## RbSeSO$_{3}$Cl$_{3}$ in bilayer form
ML-r2SCAN+rVV10 results
remark: this method failed a lab check
work of separation: 0.19 J/m²